According to an ML model of the study of adsorption in HSE06+D4 (starting from r2SCAN+rVV10's structures), Al₂Ni₃B₂(010) [Cmmm, No. 65] has an oxygen adsorption energy E_ads at the HSE06-D4 level of -0.94 eV. At the ML-RPBE level, Sr₃La₇O₂(010) [Cmmm, No. 65] shows a RPBE adsorption energy of O of -2.72 eV. According to ML-RPBE, CuRhPr(001) [Pnma, No. 62] has a RPBE adsorption energy of Cl of -2.16 eV. At the ML-RPBE level, the (010) surface of Au2Co2Ni2BiGe [Amm2] shows a RPBE adsorption energy of H of 0.04 eV. At the ML-RPBE level, silver cyanate(10-1) [P2₁/m, No. 11] shows a RPBE adsorption energy of H of 1.08 eV. At the ML model of the study of adsorption in HSE06 (starting from r2SCAN's structures) level, As₂Se₂S(100) [P2₁/c, No. 14] shows an adsorption energy E_ads of H at the HSE06 level of 0.79 eV. At the ML-r2SCAN level, the (0001) surface of Nb7CoAu8C6 [P-3m1] shows a r²SCAN adsorption energy of CO of -0.53 eV. At the ML-RPBE level, the (301) surface of CuAu6Ca2 [P42/mnm] shows a RPBE adsorption energy of H of 0.00 eV. According to an ML model of the study of adsorption in HSE06+D4 (starting from r2SCAN+rVV10's structures), V₂Co₂₀Si₃Ir₁₀O₅(010) [Pm, No. 6] has a sulfur adsorption energy E_ads at the HSE06-D4 level of -1.57 eV. At the ML model of the study of adsorption in HSE06 (starting from r2SCAN's structures) level, Zr₃Fe₂O₈(100) [C2/m, No. 12] shows an energy of adsorption of NH₃ from the Heyd–Scuseria–Ernzerhof (HSE06) functional of -0.90 eV. According to ML-RPBE, Pt₅Ir₄Al₅Mn₅(010) [C2/m, No. 12] has a RPBE adsorption energy of C of 2.45 eV. At the ML model of the study of adsorption in HSE06 (starting from r2SCAN's structures) level, ordered Te₂.₅Se₀.₅Fe₂(010) [P2₁/c, No. 14] shows an energy of adsorption of CO from the Heyd–Scuseria–Ernzerhof (HSE06) functional of -0.52 eV.